Surrogate-model predictions

formula; space group; system; theory; remark; result
ZrSiO4; I41/amd; first-neighbour pair formed by C on the Si sublattice and substitutional Fe on the Zr site; ML-estimated HSE06; shallow levels aren't counted; +2/+1 charge-state transition energy above the VBM 0.42 eV
Hf0.5Zr0.5O2 in hafnia's polar orthorhombic form, with Hf and Zr in alternate (001) planes; -; Na atom occupying a Zr site paired with Ti substituting for Hf; ML-HSE06; shallow levels aren't counted; -3/-4 level, VBM-referenced 4.37 eV